These calculated values have been blurred a little, so none is exact.

For the pairing energy (energy released on pairing) for neutral defects for Al on Ga's site next to Mn on Ga's site in wurtzite GaN (P63mc), the approximate DFT-HSE06 value is about 0.57 eV.
Note that the approximate r²SCAN+rVV10 work of separation W_sep for Fm-3m NbN (100) grown on I4/mmm ZrH2 (112) is 2.1 J/m².
System: interstitial beryllium diffusion in α-quartz germanium dioxide (P3121, #152, 2+ charge state); functional: approximate DFT-r2SCAN; activation barrier for 3D migration (upper bound): about 0.74 eV.
Question: For In0.8125Al0.1875P/In0.75Al0.25As0.9375P0.0625 on InP(001), what is the valence-band offset (first layer minus the second layer) in approximate HSE06+SOC? Answer: about -0.17 eV.
Result for C_B-C_N in c-boron nitride (remark: at or just beyond a band edge in HSE06), approximate DFT-r2SCAN level, transition level (0/2-) above E_v: 5.1 eV.
For P dissolved in Co at 400 K, approximate DFT-r2SCAN gives the free energy of grain boundary segregation as about -1.2 eV.
Approximate PBE0 puts the transition level (4+/3+) above E_v for N_O-Si_Hf in hafnium silicate (HfSiO4) (I41/amd, #141) (remark: N_O–Si_Hf(+4) may not be converged) at 1.4 eV.
With approximate DFT-r2SCAN, the minimum energy found with respect to the nearest pair for charge +2 and defect–defect distance 5.08 Å for W on In's site next to Zn on In's site in bixbyite In2O3 (Ia-3) is 0.67 eV.
The transition level (4+/3+) below E_c that approximate DFT-HSE06 assigns to Al_Zr-N_O in monoclinic zirconia (P21/c, #14) (remark: Al_Zr–N_O(+4) has rearranged away from the named sites) is 3.73 eV.
Next is F-43m TiPtSn (100) on an I-42d AgAlSe2 (101) substrate, where approximate r²SCAN+rVV10 with HSE06 band edges puts the valence-band offset (film minus the substrate) at 0.81 eV.
Going by approximate DFT-r2SCAN, the migration barrier E_m in the [0 0 1] direction for interstitial iron diffusion in α-quartz silica (P3221, #154, 1+ charge state, unpaired electrons: 3) should be 0.48 eV.
If approximate PBE0 is used for Mg_Ga-S_O in β-gallium oxide, the resulting pairing energy (energy released on pairing) for (Mg_Ga-S_O)⁺ formed from Mg_Ga⁻ + S_O²⁺ is 0.7 eV.
If you need the (0 0 1) in-plane migration barrier for interstitial cobalt diffusion in ordered zinc-blende GaInAs2 (P-4m2, #115, 1+ charge state, unpaired electrons: 2) (remark: The search reached its limit of time before it had tried every likely hop, so a lower path is likelier than usual), approximate DFT-r2SCAN gives 0.0 eV.
What does approximate DFT-HSE06 give for the highest transition state energy for dopant hopping of diffusion of gallium-site zinc via gallium vacancies in wurtzite gallium nitride (P63mc, #186, 4- charge state) (remark: The guest and the vacancy have formal charges of one sign, so they may repel, and be kept together only by the definition)? about 1.9 eV.
Next is In on Ge's site next to In on Ge's site in diamond-cubic Ge (Fd-3m), where approximate DFT-HSE06 puts the pairing energy (energy released on pairing) for neutral defects at 0.23 eV.
Evaluating the metastable transition level (6+/5+) below E_c for C on O's site next to Ta on Hf's site in monoclinic HfO2 (P21/c) (remark: the host may rearrange around C_O–Ta_Hf(+5); C_O–Ta_Hf(+5) may not be converged) with approximate DFT-HSE06 gives about 4.46 eV.
Note on Mg replacing Al or Ga at the interface of Al0.25Ga0.75N grown on GaN(0001) (2.85 x 10^14 cm^-2): ΔE_seg (GaN bulk → interface) with approximate DFT-HSE06 is 0.0 eV.
The valence-band offset (first layer minus the second layer) for β-Ga2O3/β-AlGaO3 on β-AlIn0.25Ga0.75O3(−201) (remark: this method failed a lab check: barrier for holes), according to approximate dielectric-dependent hybrid+SOC, is 0.48 eV.
